compound; method; remark; result
a-SiO₂/a-HfO₂ interface with Cs–Zr oxide interlayer (cation ratio 50:50); ML-r²SCAN; "a learned potential made the glass; this method failed a lab check; the HfO2 is largely crystalline"; Vt shift -1.140 V
β-Ga2O3/β-AlIn0.25Ga0.75O3 on β-Al0.25Ga1.75O3(001); an ML model of a dielectric-dependent hybrid + spin-orbit coupling; this method failed a lab check; valence band offset (first layer relative to the second layer) 0.13 eV